# Output of a DFT surrogate for materials that may not exist (not calculations)

With ML-r²SCAN+rVV10, we obtain for monoclinic K5NaBr6 (space group #12) a hole mass of 3.6 m_e.
With ML-r²SCAN+rVV10, we obtain for tetragonal CsRb2LaI6 (space group #84) a hole mass of 3.5 m_e.